Estimates from a network trained on simulations for known or invented materials:

Ba$_2$HfS$_4$ in I4/mmm, V$_\text{S}$, in the growth that favours it most / ML-r2SCAN with HSE06 band edges (remark: further charges may be stable) / E$_{form}$ (E$_F$ at midgap): -1.03 eV